crystal, space group, theory, shear modulus [GPa]
cubic Bi4La4N3O2F3, #221, ML-r2SCAN, 30